Ca12MnAl3Ru9C3 [Cmcm, No. 63]
functional: ML-DFT-r2SCAN
absorption cross section per unit volume of a small sphere in water from 700 to 1350 nm: 6.73 μm²/μm³

Ni2Rh7 [Cmcm, No. 63]
functional: ML-DFT-r2SCAN
absorption cross section per unit volume of a small sphere in water from 400 to 700 nm: 7.41 μm²/μm³

F-43m CdTe(110) on Fm-3m LaN(100), fit 2
functional: ML-r2SCAN+rVV10
dipole-induced potential shift at the interface: 1.82 eV

HfTa10NbC9 [P3m1, No. 156]
functional: ML-DFT-r2SCAN
650 nm reflectance: 53.9 %